These calculated values have been blurred a little, so none is exact.

The segregation energy (from the interior of Si) for interstitial Na at the Ge/Si(001) interface (2D concentration of 1.69×10¹⁴ atoms per cm²), according to approximate hybrid DFT (HSE06), is -0.3 eV.
Our approximate DFT (r2SCAN) estimate of the segregation energy (from the interior of Si0.75Ge0.25) for the Si0.75Ge0.25/Si(110) heterojunction with F incorporated interstitially at the interface (2D concentration of 0.6×10¹⁴ atoms per cm²) (remark: the alloy is an ordered stand-in) is -0.01 eV.
Q: What is the approximate hybrid DFT (HSE06) segregation energy (from the interior of GaAs) for tin substituted for gallium or indium at the interface between In0.5Ga0.5P and the GaAs(001) substrate (2D concentration of 1.56×10¹⁴ atoms per cm²)? A: about -0.1 eV.
For the AlN/GaN(0001) heterojunction with an interfacial S_N defect (2D concentration of 2.85×10¹⁴ atoms per cm²), we find the approximate DFT (r2SCAN) segregation energy (from the interior of AlN) to be about -0.64 eV.
Based on approximate hybrid DFT (HSE06), the segregation energy (from the interior of Si) for B in place of Ge or Si at the interface of Ge on Si(110) (1.59×10¹⁴ per cm²) is estimated at -0.44 eV.
